Surrogate-model predictions

Ti3O(10-10) on FePd(101) / ML-r²SCAN+rVV10 / work of separation: 3.5 J/m2
MoP2(021) on Ti2GaN(10-10) / ML-r²SCAN+rVV10 / work of separation: 1.7 J/m2
AuSn4(001) on CuS(0001) / ML-r²SCAN+rVV10 / work of separation: 1.1 J/m2
Ho(10-10) on trigonal SiO2(10-10) / ML-r²SCAN+rVV10 (remark: this method failed a lab check: work of separation) / work of separation: 3.6 J/m2